Estimates, from a fitted model

For the model, EuMg3W3O13 gets an ML-estimated refractive index of 2.1.

Figure 3. Structure of Na2CoTe2O12H8, whose ML-estimated refractive index n is 1.61.

Bear in mind that HgSbS2Br has an ML-estimated refractive index of 2.9.